A fitted model's guesses for real and hypothetical materials.

When the trigonal Li2(OH3)2B12H12(10-10) surface in #164 (from the bulk band edges) is calculated with ML-r²SCAN+rVV10, the valence band maximum below the vacuum level is 7.30 eV. We ran ML-DFT-HSE06 on the cubic AlTi2O4(110) surface in #227 (from the bulk band edges) and found that its valence band maximum below the vacuum level is 4.28 eV. We ran ML-DFT-HSE06 on the orthorhombic HfP2S7(101) surface in #70 (from the bulk band edges) and found that its valence band maximum below the vacuum level is 6.88 eV. When the monoclinic VP2S6(100) surface in #12 (from the bulk band edges) is calculated with ML-r²SCAN+rVV10, the valence band maximum below the vacuum level is 5.92 eV. When the (10-11) surface of CuSiO3 in R-3 (from the bulk band edges) is calculated with ML-DFT-r2SCAN, the valence band maximum below the vacuum level is 6.67 eV. When the (0001) surface of Bi2Ge2S5 in P-3m1 (from the bulk band edges) is calculated with ML-r²SCAN+rVV10, the valence band maximum below the vacuum level is 5.81 eV. We ran ML-r²SCAN+rVV10 on the monoclinic BaY2TiO6(100) surface in #5 (from the bulk band edges) and found that its valence band maximum below the vacuum level is 4.36 eV. When the (10-11) surface of Ag2GaFeO4 in P-3m1 (from the bulk band edges) is calculated with ML-DFT-HSE06, the valence band maximum below the vacuum level is 5.46 eV. When the monoclinic Tl2Sr2US6(001) surface in #12 (from the bulk band edges) is calculated with ML-r²SCAN+rVV10, the valence band maximum below the vacuum level is 4.93 eV. We ran ML-DFT-r2SCAN on the trigonal LiTlHgF6(0001) surface in #163 (from the bulk band edges) and found that its valence band maximum below the vacuum level is 9.01 eV. We ran ML-DFT-HSE06 on the tetragonal Cs2HF3(100) surface in #100 (from the bulk band edges) and found that its valence band maximum below the vacuum level is 7.36 eV. We ran ML-DFT-r2SCAN on the orthorhombic ordered SnSe0.75S0.25(010) surface in #31 (from the bulk band edges) and found that its valence band maximum below the vacuum level is 4.33 eV. We ran ML-DFT-r2SCAN on the rhombohedral Tm6NpO12(10-14) surface in #148 (from the bulk band edges) (remark: 4f levels left out) and found that its valence band maximum below the vacuum level is 5.63 eV. When the monoclinic Ba6Sr3Te2O7(10-1) surface in #13 (from the bulk band edges) is calculated with ML-DFT-HSE06, the valence band maximum below the vacuum level is 3.60 eV. We ran ML-DFT-r2SCAN on the hexagonal La3CoCuS7(10-10) surface in #173 (from the bulk band edges) and found that its valence band maximum below the vacuum level is 5.09 eV. We ran ML-DFT-HSE06 on the (110) surface of CuReO4 in Fd-3m (from the bulk band edges) and found that its valence band maximum below the vacuum level is 7.28 eV. When the (103) surface of Al3Fe2Br2Cl3O5 in P-1 (from the bulk band edges) is calculated with ML-DFT-HSE06, the valence band maximum below the vacuum level is 8.10 eV. When the monoclinic YScTe3(001) surface in #10 (from the bulk band edges) is calculated with ML-DFT-HSE06, the valence band maximum below the vacuum level is 5.22 eV. When the (22-1) surface of Lu2GeO4(CO3) in P21/m (from the bulk band edges) is calculated with ML-DFT-HSE06, the valence band maximum below the vacuum level is 8.33 eV. We ran ML-DFT-HSE06 on the triclinic KNa7Al8Zn8W8O48(001) surface in #2 (from the bulk band edges) and found that its valence band maximum below the vacuum level is 7.01 eV. When the (213) surface of BeB2S4 in I-42m (from the bulk band edges) is calculated with ML-DFT-r2SCAN, the valence band maximum below the vacuum level is 6.45 eV. We ran ML-DFT-r2SCAN on the trigonal Rb2TiF6(01-12) surface in #164 (from the bulk band edges) and found that its valence band maximum below the vacuum level is 9.05 eV. We ran ML-DFT-r2SCAN on the rhombohedral YSc3Al31SbN36(0001) surface in #148 (from the bulk band edges) and found that its valence band maximum below the vacuum level is 3.56 eV. When the cubic NaSrAlH6(311) surface in #216 (from the bulk band edges) is calculated with ML-DFT-HSE06, the valence band maximum below the vacuum level is 5.47 eV. We ran ML-r²SCAN+U on the tetragonal NbMoO4F(100) surface in #129 (from the bulk band edges) and found that its valence band maximum below the vacuum level is 6.22 eV. We ran ML-r²SCAN+rVV10 on the orthorhombic Cs2CoFeSe4(131) surface in #70 (from the bulk band edges) and found that its valence band maximum below the vacuum level is 4.62 eV. When the monoclinic Sr3La2N4(110) surface in #15 (from the bulk band edges) is calculated with ML-DFT-HSE06, the valence band maximum below the vacuum level is 2.36 eV. We ran ML-DFT-HSE06 on the orthorhombic HfSn3O8(011) surface in #71 (from the bulk band edges) and found that its valence band maximum below the vacuum level is 8.78 eV. When the monoclinic Y8MgNi3F32(20-1) surface in #12 (from the bulk band edges) is calculated with ML-DFT-HSE06, the valence band maximum below the vacuum level is 9.40 eV. When the triclinic Ca7Al14Ga2Ge8MoO48(01-1) surface in #2 (from the bulk band edges) is calculated with ML-DFT-r2SCAN, the valence band maximum below the vacuum level is 4.55 eV. When the tetragonal ordered Ca0.25Sr0.75Te(101) surface in #123 (from the bulk band edges) is calculated with ML-r²SCAN+rVV10, the valence band maximum below the vacuum level is 4.61 eV. We ran ML-DFT-HSE06 on the (010) surface of Sr2SbF in P21/c (from the bulk band edges) and found that its valence band maximum below the vacuum level is 3.03 eV.